Rough figures, taken from calculations and perturbed at random.

The entry for the gallium-lithium pair (Ga_{Zn}–Li_{Zn}) in zincite (zinc oxide) (remark: Li_Zn probably holds its hole too weakly here) records the approximate HSE06 pair binding energy (isolated defects minus complex) for E_F at midgap as about 0.32 eV.
For the pair binding energy (isolated defects minus complex) for Ga_{Si}⁻¹ + Siᵢ⁺² ⇌ (Ga_{Si}-Siᵢ)⁺¹ for the gallium-silicon pair (Ga_{Si}–Siᵢ) in silicon-I (remark: Ga_Si–Si_i(+1) has rearranged away from the named sites), the approximate r2SCAN value is 1.4 eV.
Density functional theory with approximate r2SCAN puts the pair binding energy (isolated defects minus complex) for N_{O}⁺³ + Sc_{Hf}⁻¹ ⇌ (N_{O}-Sc_{Hf})⁺² for the nitrogen-scandium pair (N_{O}–Sc_{Hf}) in m-hafnium oxide (remark: the host may rearrange around N_O(+3)) at 1.50 eV.
With the approximate HSE06 functional, the pair binding energy (isolated defects minus complex) for E_F at midgap for the hafnium-hydrogen pair (Hf_{Al}–Hᵢ) in w-aluminum nitride works out to about 0.3 eV.
In approximate PBE0, the pair binding energy (isolated defects minus complex) for Cl_{O}⁺¹ + Si_{Ga}⁺¹ ⇌ (Cl_{O}-Si_{Ga})⁺² associated with Cl on O's site next to Si on Ga's site in beta-Ga2O3 (C2/m) is -1.32 eV.
System: the vacancy-hydrogen pair (V_{B}–Hᵢ) in h-boron nitride (P6₃/mmc, hexagonal) (remark: v_B can rearrange into a lower defect); functional: approximate HSE06; pair binding energy (isolated defects minus complex) for E_F at the VBM: 1.89 eV.
